# Values estimated by a neural network for known or invented materials (not first-principles results)

crystal  symmetry  system  theory  result
Na$_2$O$_6$TiU  R3  -  ML-DFT-r2SCAN  κ$_L$ (avg., isotopically pure, 300 K, r2SCAN-BTE) 2.99 W m-1 K-1
BaSe  Fm-3m  at 300 K  ML-DFT-r2SCAN  isotopically pure κ$_{ph}$ 9.5 W m-1 K-1
Al$_4$Ca$_{15}$In$_{12}$S$_{27}$Te$_{12}$  P$\bar{1}$  calculated at 300 K  ML-r2SCAN+rVV10  isotopically pure κ$_{ph}$ 1.03 W m-1 K-1
Be$_2$O$_5$Tl$_2$  Cmc2$_1$  temperature: 300  ML-DFT-r2SCAN  κ$_L$ (avg., isotopically pure, 300 K, r2SCAN-BTE) 2.48 W m-1 K-1
HgO$_2$Sr  R$\bar{3}$m  calculated at 300 K  ML-DFT-r2SCAN  isotopically pure κ$_{ph}$ 11.9 W m-1 K-1
Y3VO7  R3m  -  ML-DFT-r2SCAN  κ$_L$ (avg., isotopically pure, 300 K, r2SCAN-BTE) 2.09 W m-1 K-1
ErOI  P4/nmm  -  ML-r2SCAN+rVV10  κ$_L$ (avg., isotopically pure, 300 K, r2SCAN-BTE) 6.0 W m-1 K-1
NaBaCl3  Pnma  -  ML-DFT-r2SCAN  κ$_L$ (avg., isotopically pure, 300 K, r2SCAN-BTE) 0.71 W m-1 K-1